1. MgBeGe2B4N8 (P-3m1): ML-DFT (r2SCAN) static k value 8.8
2. magnesium titanium nitride (MgTiN2) (Pmc21, orthorhombic): ML-DFT (r2SCAN) static k value 18.0
3. Cs2AuAsO4 (C2/m, monoclinic): ML-DFT (r2SCAN) static k value 6.6
4. MnSi2Ni4Sb4S15 (P21/c, monoclinic): ML-r2SCAN and HSE06 static k value 16.7
5. AlPSe3Te (P1, triclinic): ML-r2SCAN and r2SCAN+rVV10 static k value 9.2
6. yttrium molybdenum oxide (YMoO3) (Pnma, orthorhombic): ML-r2SCAN, with HSE06's ε∞ static k value 19.5
7. strontium zinc arsenide (Sr2ZnAs2) (Cmc21, orthorhombic): ML-r2SCAN and r2SCAN+rVV10 static k value 16.2
8. BaFe2CuSb3RhO11 (C2, monoclinic): ML-PBEsol+U static k value 17.5
9. HgAl2SiAs4 (I-4, tetragonal): ML-r2SCAN and r2SCAN+rVV10 static k value 13.3
10. AgAlP2Se6 (P-31c, trigonal): ML-r2SCAN and r2SCAN+rVV10 static k value 11.5
11. Ni7CoTa16O48 (C2/m): ML-r2SCAN+U+rVV10 and HSE06 static k value 23.2
12. sodium cobalt protactinium oxide (NaCoPaO4) (Imma, orthorhombic): ML-r2SCAN+U and HSE06 static k value 12.6